Compound & Space group & System & Method & Remark & Result \\
\hline
amorphous S0.78Ge0.13Si0.09 & - & - & an ML model of a learned potential & - & density 2.01 g/cm³ \\
B3 beryllium telluride & - & vacancy-mediated Te self-diffusion, ion charge: -2, path: the easiest & ML-HSE06 on a learned potential's paths & - & migration barrier 2.37 eV \\
LaRu2(110) (Fd-3m) on a Ga4GeO8(001) (C2/m) substrate & - & - & ML-r2SCAN+rVV10 with HSE06 band edges & this method failed a lab check & electron barrier 0.41 eV \\
CsNaO(001) surface & I4/mmm & - & ML-DFT (r2SCAN) & - & surface energy 0.11 J/m² \\
LaYPTe & R3m & - & ML-r2SCAN+rVV10 & - & estimated band gap 0.00 eV \\
Sc6GeSb2Se3 & R-3m & - & ML-DFT (r2SCAN) & - & bulk modulus 77 GPa \\
Pnma SrTa2O6(001) on Cmcm InVO4(010), fit 2 & - & - & ML-r2SCAN+rVV10 & this method failed a lab check & work of separation 1.25 J/m² \\
Hf3NbRh2 & P4/mmm & - & ML-DFT (r2SCAN) & - & estimated band gap 0.00 eV \\
SmBSe3 & Pnma & - & ML-DFT (r2SCAN) & - & bulk modulus 50.4 GPa \\
NaBr(110) (Fm-3m)/CuBS2(101) (I-42d) interface & - & - & ML-r2SCAN+rVV10 with HSE06 band edges & - & valence offset (film less substrate) -2.28 eV \\
InAlAs2(001) with a LaNi3 overlayer & - & - & ML-r2SCAN with HSE06 band edges & this method failed a lab check & electron barrier 0.12 eV \\
TaPd3 on SiGe(001) & - & - & ML-DFT (r2SCAN) & - & interface energy 0.16 J/m² \\
AlN(10-10) with an AuGa2 overlayer & - & - & ML-r2SCAN with HSE06 band edges & this method failed a lab check & electron barrier 2.62 eV \\
Th2Cu7Ag3 & P2/m & - & ML-DFT (r2SCAN) & - & resistivity at 300 K 28.7 μΩ cm \\
In0.8125Al0.1875As/In0.9375Al0.0625As0.8125Sb0.1875 on InP(001) & - & - & ML-HSE06 with spin–orbit coupling & this method failed a lab check & electron barrier from the first layer into the second -0.14 eV \\
Zn2PI & I4_122 & - & ML-hybrid DFT (HSE06) & - & estimated band gap 2.50 eV \\
Ba4SbAsO & I4mm & - & ML-r2SCAN+rVV10 & - & hole mass 0.37 m_e \\
amorphous Nb0.76In0.17Zn0.07Ox & - & - & ML-r2SCAN+rVV10 & a learned potential made the glass & Young's modulus 74 GPa \\
GaAs/In0.1875Al0.8125As0.1875P0.8125 heterojunction grown on GaAs(110) & - & - & ML-HSE06 with spin–orbit coupling & this method failed a lab check & electron barrier from the first layer into the second 0.00 eV \\
NbAs2(001) (C2/m) on a SnS2(0001) (P-3m1) substrate & - & - & ML-r2SCAN+rVV10 with HSE06 band edges & this method failed a lab check & electron barrier 0.51 eV \\
HfFeAl5 & P4/mmm & - & ML-DFT (r2SCAN) & - & estimated band gap 0.00 eV \\
CaSc3SnAsSe5 & P21/c & - & ML-DFT (r2SCAN) & - & shear modulus 38.0 GPa \\
Mg(0001) on LiGaO2(010) (β-NaFeO2 structure) & - & - & ML-r2SCAN+rVV10 & this method failed a lab check & work of separation 1.44 J/m² \\
Li4SrBr6 & Cmcm & - & ML-DFT (r2SCAN) & - & shear modulus 13.3 GPa \\